| Crystal | Symmetry | System | Theory | Remark | Result |
|---|---|---|---|---|---|
| Te0.72Sb0.2P0.08 glass | - | - | ML-r2SCAN with HSE06's shift | a learned potential made the glass; this method failed a lab check | estimated optical band gap Eg from the Tauc plot 0.52 eV |
| Y5Rh2Sn4 | Pbam | Sn and Rh on each other's sites, charge: 0 | ML-r2SCAN meta-GGA | - | total energy change on exchanging the positions of two nearby atoms 1.58 eV |
| Ta4AuAl | P42/mnm | - | ML-r2SCAN meta-GGA | - | plasma frequency 2.63 eV |
| Ag host with Pb solute at T = 500 K | - | - | ML-r2SCAN meta-GGA | - | grain-boundary segregation free energy ΔG_seg -0.32 eV |
| TiSeTe | I4/mmm | (001) surface plane | ML-r2SCAN+rVV10 | - | WF 5.17 eV |
| C5H7N5O2S | P21/c | - | ML-HSE06 hybrid DFT | - | estimated band gap 4.21 eV |
| amorphous Ti57Si43 oxynitride with 33% N | - | - | an ML model of a learned potential | - | dens. 3.58 g/cm3 |
| hafnium scandium oxynitride glass (Hf0.91Sc0.09O1.039N0.61) | - | - | ML-r2SCAN+rVV10 | a learned potential made the glass | dens. 9.53 g/cm3 |